{"compound": "Mg4Zn2CdHg2S9", "space_group": "I-4m2", "method": "ML-r2SCAN+rVV10", "isotopically pure average lattice thermal conductivity at 300 K (r2SCAN, BTE) [W m⁻¹ K⁻¹]": 2.87}